Within ML-r2SCAN+rVV10, the (101) surface of Mn2IrS4 (space group P4122) is found to have a surface energy of 0.97 J/m².
Within ML-r2SCAN+rVV10, a (001)-oriented monoclinic La2CuPN surface (space group P2_1/m) is found to have a surface energy of 1.07 J/m².
Within ML-r2SCAN+U, a (010)-oriented triclinic Li6Mn2O7 surface (space group P-1) is found to have a surface energy of 0.80 J/m².
Within ML-DFT (r2SCAN), a (11-20)-oriented hexagonal Hf4ZnC2P surface (space group P-6m2) is found to have a surface energy of 2.00 J/m².
Within ML-r2SCAN+rVV10, the (110) surface of Mg4Se3S (space group Pm-3m) is found to have a surface energy of 0.74 J/m².
Within ML-DFT (r2SCAN), a (001)-oriented orthorhombic CaAs2 surface (space group Pnma) is found to have a surface energy of 0.59 J/m².
Within ML-DFT (r2SCAN), a (10-10)-oriented trigonal ordered Sn0.5Si0.5C surface (space group P3m1) is found to have a surface energy of 1.61 J/m².
a (011)-oriented monoclinic MgNb2O6 surface (space group C2/c) was studied in ML-r2SCAN+U, where its surface energy equals 0.84 J/m².